Properties predicted by machine learning for known or invented materials (not simulated directly).

MoScAcO₆ in P312, #149 by ML-r2SCAN -> effective mass of a hole (m*h) 1.94 m0
ordered BaBr₀.₅Cl₁.₅ in P4̄m2, #115 by ML-r2SCAN+rVV10 -> effective mass of a hole (m*h) 2.40 m0
TcTlCl₃ in C2/c, #15 by ML-r2SCAN+rVV10 -> effective mass of a hole (m*h) 5.9 m0
RbYbTaSBr7 in Pca21 by ML-r2SCAN+rVV10 -> effective mass of a hole (m*h) 7.4 m0
MgCa₂TeO₆ in P2₁/c, #14 by ML-r2SCAN -> effective mass of a hole (m*h) 4.8 m0
Pa₂ScNa₂RbO₈ in P3̄m1, #164 by ML-r2SCAN+rVV10, averaged at 300 K -> average hole effective mass 2.44 m0
ordered Rb₀.₅Na₀.₅GaBr₄ in P2₁/m, #11 by ML-r2SCAN+rVV10 -> effective mass of a hole (m*h) 4.4 m0
VAl₂PO₈ in C2/m, #12 by ML-r2SCAN+rVV10 -> effective mass of a hole (m*h) 1.95 m0
CeSb₂O₆H₂ in P3̄m1, #164 by ML-r2SCAN+rVV10 -> effective mass of a hole (m*h) 1.56 m0
KCa₄B₃O₉ in Ama2, #40 by ML-r2SCAN -> effective mass of a hole (m*h) 5.5 m0
SbBO₆Te in P1̄, #2 by ML-r2SCAN+rVV10 -> effective mass of a hole (m*h) 2.39 m0
IrFe₇O₁₂ in R3, #146 by ML-r2SCAN+U -> effective mass of a hole (m*h) 4.1 m0
InCd₂RbBr₆ in C2/c, #15 by ML-r2SCAN+rVV10 -> effective mass of a hole (m*h) 2.50 m0
OsNiF₆ in R3̄, #148 by ML-r2SCAN+U+rVV10 -> effective mass of a hole (m*h) 11.4 m0
xenotime-type gadolinium(III) arsenate by ML-r2SCAN -> effective mass of a hole (m*h) 3.7 m0
Al₂H₃ClF₂ in P1, #1 by ML-r2SCAN -> effective mass of a hole (m*h) 1.82 m0
Ta₄Fe₂RaO₁₄ in P1̄, #2 by ML-r2SCAN+U -> effective mass of a hole (m*h) 8.7 m0
Tl₃AtBr₂ in Immm, #71 by ML-r2SCAN+rVV10 -> effective mass of a hole (m*h) 0.37 m0
La5BS8 in I-4 by ML-r2SCAN -> effective mass of a hole (m*h) 2.81 m0
Co₃S₄O₁₀F₂ in C2/m, #12 by ML-r2SCAN+U -> effective mass of a hole (m*h) 7.5 m0
Sc₃BSe₆ in P1̄, #2 by ML-r2SCAN+rVV10 -> effective mass of a hole (m*h) 0.65 m0
K4EuP2S8 in Ibam by ML-r2SCAN -> effective mass of a hole (m*h) 35 m0
Al₃CdSb₅ in P4̄, #81 by ML-r2SCAN+rVV10 -> effective mass of a hole (m*h) 0.49 m0
TiMn₃ZnSr₃O₁₂ in Pma2, #28 by ML-r2SCAN+U -> effective mass of a hole (m*h) 2.02 m0
ordered K₀.₇₅Rb₂.₂₅BrO in P2₁/c, #14 by ML-r2SCAN+rVV10 -> effective mass of a hole (m*h) 8.3 m0
SnSr₆O₈ in Fm3̄m, #225 by ML-r2SCAN -> effective mass of a hole (m*h) 2.24 m0
InCa₂AsTe₅ in Cmc2₁, #36 by ML-r2SCAN+rVV10 -> effective mass of a hole (m*h) 0.56 m0
C22H24N4O10 in P-1 by ML-r2SCAN -> effective mass of a hole (m*h) 10.2 m0
Ca₃SrBa₅Si₂O₁₃ in Pc, #7 by ML-r2SCAN+rVV10, without spin-orbit coupling, averaged at 300 K, over all directions -> average hole effective mass 6.5 m0
TaAl₂O₄N in Pnma, #62 by ML-r2SCAN -> effective mass of a hole (m*h) 1.63 m0
WK₄O₂N₂ in P1̄, #2 by ML-r2SCAN -> effective mass of a hole (m*h) 11.9 m0
As(OH)2At·2H2O in C2/c by ML-r2SCAN+rVV10 -> effective mass of a hole (m*h) 3.9 m0